Machine-learning estimates, not calculations

When Li on Al's site next to Nb on Al's site in wurtzite AlN (P63mc) is calculated with surrogate HSE06, the energy lowering upon pairing, Li_Al(-1) + Nb_Al(+2) → Li_Al–Nb_Al(+1) is 1.45 eV. We ran estimated HSE06 on a N_i interstitial beside Ag substituting for Ge in diamond-cubic Ge (Fd-3m) and found that its binding energy evaluated at the conduction band's bottom is 0.69 eV. When Ge on B's site next to Si on B's site in zinc-blende BN is calculated with ML-predicted HSE06, the binding energy (positive if they attract) (Ge_B(-1) + Si_B(-1) → Ge_B–Si_B(-2)) is 1.18 eV. When the Hf_Al-Na_i pair in alpha-Al2O3 is calculated with ML-estimated HSE06, the association energy for Hf_Al(-1) + Na_i(+1) → Hf_Al–Na_i(0) is 1.59 eV. When an Al atom occupying a Hf site paired with a Te_O substitution in polar orthorhombic HfO2 is calculated with ML-HSE06, the binding energy (positive if they attract) (Fermi level at the conduction band's bottom) is 0.82 eV. When F at an interstitial site paired with an interstitial Na atom at nearest-neighbour distance in α-quartz SiO2 is calculated with ML-estimated HSE06, the complex binding energy, F_i(-1) + Na_i(-1) → F_i–Na_i(-2) is -0.08 eV. We ran estimated HSE06 on a complex of iron in place of one gallium atom and molybdenum replacing a gallium atom in wurtzite GaN and found that its binding energy (positive if they attract) (Fe_Ga(0) + Mo_Ga(0) → Fe_Ga–Mo_Ga(0)) is 0.48 eV. We ran ML-predicted HSE06 on an interstitial Ni atom as a nearest neighbour of the La-on-Mg substitution in rock-salt MgO and found that its binding energy (positive if they attract) (La_Mg(+1) + Ni_i(0) → La_Mg–Ni_i(+1)) is 0.17 eV. We ran ML-HSE06 on the As_O-F_O complex in A-La2O3 and found that its binding energy for E_F pinned at the conduction band's bottom is 0.59 eV. We ran ML-HSE06 on Sc on Si's site next to interstitial H in 4H-SiC and found that its binding energy (positive if they attract) (Sc_Si(-1) + H_i(+1) → Sc_Si–H_i(0)) is 1.69 eV. When the Be_Zr-Zr_Hf pair in Hf0.5Zr0.5O2 in hafnia's polar orthorhombic form, with Hf and Zr in alternate (001) planes is calculated with ML-HSE06, the complex binding energy, Be_Zr(+1) + Zr_Hf(0) → Be_Zr–Zr_Hf(+1) is 0.35 eV. We ran ML-HSE06 on a complex of a cobalt atom at an interstitial site and a Cr_i interstitial in monoclinic ZrO2 and found that its binding energy (attraction positive) for Co_i(+1) + Cr_i(0) → Co_i–Cr_i(+1) is 0.53 eV. When the first-neighbour pair formed by Be on the Si sublattice and a single Sb atom replacing Si in diamond cubic Si is calculated with ML-HSE06, the binding energy of the complex formed via Be_Si(-2) + Sb_Si(+1) → Be_Si–Sb_Si(-1) is 1.14 eV. When a complex of a Li atom occupying a Si site and an O_i interstitial in beta-Si3N4 is calculated with surrogate HSE06, the association energy for Li_Si(0) + O_i(0) → Li_Si–O_i(0) is 1.85 eV. We ran ML-estimated HSE06 on the N_O-Zr_Ga pair in crystalline InGaZnO4, with Ga and Zn ordered in rows and found that its binding energy (positive if they attract) (N_O(+4) + Zr_Ga(+1) → N_O–Zr_Ga(+5)) is -1.85 eV. When the Mn interstitial adjacent to interstitial H in cubic diamond (C) is calculated with ML-HSE06, the complex binding energy with E_F at the conduction band's bottom is 1.95 eV.